Estimated by a model fitted to DFT

PtSn₂(111) [Fm3̄m]/PrMg(100) [Pm3̄m] stack; estimated r2SCAN+rVV10; interfacial work of separation 2.23 J/m2